# Values estimated by a neural network

With ML-r2SCAN+U, we obtain for Cd2RhVO6 (space group P2_1/c, monoclinic) (remark: without LO-TO splitting) a highest phonon wavenumber at q = 0 (without LO–TO splitting) of 741 1/cm.